CaLa$_{2}$Rh$_{9}$ (P4/nmm, #129), (La_Rh + Rh_La) defect complex, charge: 0; ML-r²SCAN; formation energy of a pair of neighbouring anti-site defects 2.19 eV
BPd$_{2}$Pt$_{4}$Y$_{2}$ (I4/mmm, #139), (Pd_Pt + Pt_Pd) defect complex, charge: 0; ML-r²SCAN; formation energy of a pair of neighbouring anti-site defects 0.26 eV
AuGeTe (P213), Au and Ge on each other's sites, charge: 0; ML-r²SCAN; formation energy of a pair of neighbouring anti-site defects 0.80 eV
MnO$_{4}$Pr (P2$_{1}$/c, #14), (Pr_Mn + Mn_Pr) defect complex, charge: 0; ML-r²SCAN; formation energy of a pair of neighbouring anti-site defects 4.62 eV
PPd$_{3}$ (Pmmn, #59), (Pd_P + P_Pd) defect complex, charge: 0; ML-r²SCAN; formation energy of a pair of neighbouring anti-site defects 2.34 eV
ordered AgGa$_{0.5}$Al$_{1.5}$ (P$\bar{3}$m1, #164), (Ag_Ga + Ga_Ag) defect complex, charge: 0; ML-r²SCAN; formation energy of a pair of neighbouring anti-site defects -0.02 eV
AlBiCuS (I2$_{1}$2$_{1}$2$_{1}$, #24), (Al_Cu + Cu_Al) defect complex, charge: 0; ML-r²SCAN; formation energy of a pair of neighbouring anti-site defects 0.90 eV
AsB$_{3}$O$_{6}$ (P2$_{1}$3, #198), (B_As + As_B) defect complex, charge: 0; ML-r²SCAN; formation energy of a pair of neighbouring anti-site defects 2.51 eV
Ta2C (P63mc), C and Ta on each other's sites, charge: 0; ML-r²SCAN; formation energy of a pair of neighbouring anti-site defects 13.37 eV
orthorhombic CuO$_{2}$Sr, (Cu_Sr + Sr_Cu) defect complex, charge: 0; ML-r2SCAN+U; formation energy of a pair of neighbouring anti-site defects 2.95 eV
Nb$_{4}$O$_{15}$Sr$_{5}$ (P$\bar{3}$m1, #164), (Sr_Nb + Nb_Sr) defect complex, charge: 0; ML-r²SCAN; formation energy of a pair of neighbouring anti-site defects 3.43 eV
ordered Ga$_{0.75}$Al$_{0.25}$As (P$\bar{4}$3m, #215), (Al_Ga + Ga_Al) defect complex, charge: 0; ML-r2SCAN+rVV10; formation energy of a pair of neighbouring anti-site defects -0.02 eV
RhSi$_{2}$ (I4/mmm, #139), (Si_Rh + Rh_Si) defect complex, charge: 0; ML-r²SCAN; formation energy of a pair of neighbouring anti-site defects 2.09 eV
BiZr$_{5}$ (C2/m, #12), (Bi_Zr + Zr_Bi) defect complex, charge: 0; ML-r2SCAN+rVV10; formation energy of a pair of neighbouring anti-site defects 1.15 eV
Ba2Pd2In (C2/c), In and Pd on each other's sites, charge: 0; ML-r²SCAN; formation energy of a pair of neighbouring anti-site defects 0.95 eV
Ca$_{2}$LaN$_{4}$V (Pmn2$_{1}$, #31), interchange of one La atom and one V atom, charge: 0; ML-r²SCAN; formation energy of a pair of neighbouring anti-site defects 3.56 eV
Au$_{6}$Mo$_{7}$ (R$\bar{3}$m, #166), (Au_Mo + Mo_Au) defect complex, charge: 0; ML-r²SCAN; formation energy of a pair of neighbouring anti-site defects 1.06 eV
Ir$_{3}$S$_{6}$Sb (P2$_{1}$/m, #11), (Sb_Ir + Ir_Sb) defect complex, charge: 0; ML-r²SCAN; formation energy of a pair of neighbouring anti-site defects 2.43 eV
platinum diarsenide (PtAs$_{2}$) (Pnnm, #58), (As_Pt + Pt_As) defect complex, charge: 0; ML-r²SCAN; formation energy of a pair of neighbouring anti-site defects 3.79 eV
MoOTa (P6$_{3}$/mmc, #194), (O_Ta + Ta_O) defect complex, charge: 0; ML-r2SCAN+U; formation energy of a pair of neighbouring anti-site defects 5.68 eV
CdCu$_{2}$O$_{4}$Si (I$\bar{4}$2m, #121), (Cd_Cu + Cu_Cd) defect complex, charge: 0; ML-r²SCAN; formation energy of a pair of neighbouring anti-site defects 0.29 eV
manganese monogermanide (MnGe) (P2$_{1}$3, #198), (Ge_Mn + Mn_Ge) defect complex, charge: 0; ML-r²SCAN; formation energy of a pair of neighbouring anti-site defects 1.68 eV
AlLiMg$_{2}$S$_{4}$ (I$\bar{4}$2m, #121), (Mg_Li + Li_Mg) defect complex, charge: 0; ML-r2SCAN+rVV10; formation energy of a pair of neighbouring anti-site defects 0.44 eV
LaNi$_{2}$Sb$_{2}$ (P4/nmm, #129), (Ni_Sb + Sb_Ni) defect complex, charge: 0; ML-r²SCAN; formation energy of a pair of neighbouring anti-site defects 2.73 eV
Cd2Ni6Sb3AuO16 (Fd-3m), Au and Cd on each other's sites, charge: 0; ML-r2SCAN+U; formation energy of a pair of neighbouring anti-site defects 1.39 eV
magnesium germanium nitride (MgGeN$_{2}$) (Pna2$_{1}$, #33), (Mg_Ge + Ge_Mg) defect complex, charge: 0; ML-r²SCAN; formation energy of a pair of neighbouring anti-site defects 2.29 eV
Pt$_{8}$SnSr$_{3}$ (R3m, #160), (Pt_Sr + Sr_Pt) defect complex, charge: 0; ML-r²SCAN; formation energy of a pair of neighbouring anti-site defects 2.73 eV
PmHf15TaInPd2 (P1), Hf and Ta on each other's sites, charge: 0; ML-r²SCAN; formation energy of a pair of neighbouring anti-site defects -0.05 eV
zinc metavanadate (ZnV$_{2}$O$_{6}$) (P$\bar{1}$, #2), interchange of one Zn atom and one V atom, charge: 0; ML-r2SCAN+U; formation energy of a pair of neighbouring anti-site defects 1.93 eV
Al$_{4}$N$_{5}$Ta (P3m1, #156), (N_Al + Al_N) defect complex, charge: 0; ML-r²SCAN; formation energy of a pair of neighbouring anti-site defects 8.67 eV
Pa3ZnRhO6 (R-3c), Zn and Rh on each other's sites, charge: 0; ML-r2SCAN+U; formation energy of a pair of neighbouring anti-site defects 1.00 eV
iron monoboride (FeB) (P$\bar{6}$m2, #187), (B_Fe + Fe_B) defect complex, charge: 0; ML-r²SCAN; formation energy of a pair of neighbouring anti-site defects 5.38 eV